Crystal	Space group	Theory	Result
Sr6ZnIn18Ga3	R-3m	ML-r²SCAN	plasma frequency ωp 3.84 eV
Sc4Au3Zn	R-3m	ML-r²SCAN	plasma frequency ωp 4.43 eV
Eu(IO3)2	C2/c	an ML model of the bands' velocities (r²SCAN, with PBEsol's spin-orbit correction)	intraband plasma energy at the r2SCAN level 0.55 eV
Sc3Ag2Mg7	R-3m	ML-r²SCAN	plasma frequency ωp 4.05 eV
BaSc9Ca2	#115	ML-r²SCAN	plasma frequency ωp 1.48 eV
Sc11Mg13	#65	ML-r²SCAN	plasma frequency ωp 2.47 eV
Sc3OSb2	Immm	ML-r²SCAN	plasma frequency ωp 2.80 eV
Pt2ScInTe5	#2	ML-r²SCAN+rVV10	plasma frequency ωp 1.69 eV
Y4TiGa6Sn	#25	ML-r²SCAN	plasma frequency ωp 2.95 eV
Y6RuS4	Cmcm	ML-r²SCAN	plasma frequency ωp 2.25 eV
SrTaSe2	P-6m2	ML-r²SCAN	plasma frequency ωp 2.78 eV
Y3TaPt12	I41/amd	ML-r²SCAN	plasma frequency ωp 3.26 eV
ScTiMo2Au12Se16	#166	ML-r²SCAN	plasma frequency ωp 1.09 eV
Ru5CoP	#123	ML-r²SCAN, from the Fermi surface	mean plasma energy ħω_p 4.33 eV
CuAg2Zn8	#12	ML-r²SCAN	plasma frequency ωp 7.97 eV
LaRh2SnSb	P4/nmm	ML-r²SCAN	plasma frequency ωp 3.73 eV